| Compound | Symmetry | Method | Result |
|---|---|---|---|
| orthorhombic Sr2PdPt4Ge3 | Immm, #71 | ML-DFT-r2SCAN | DOS(EF) 0.473 per eV per atom |
| interface of In0.4375Ga0.5625As0.75P0.25 with Ga0.6875Al0.3125Sb (substrate: GaAs(001)) | - | ML-HSE06 + spin-orbit coupling | predicted band gap Eg of Al0.3125Ga0.6875Sb 0.628 eV |